compound  method  remark  threshold shift [V]
amorphous SiO2/HfO2 with a mixed-oxide dipole layer (50% Sr, 50% Tm)  ML-DFT (r2SCAN)  a learned potential made the glass; this method failed a lab check; the HfO2 is largely crystalline  -0.756
amorphous SiO2/HfO2 with a mixed-oxide dipole layer (75% Ca, 25% Ta)  ML-DFT (r2SCAN)  a learned potential made the glass; this method failed a lab check; the HfO2 is largely crystalline  -0.703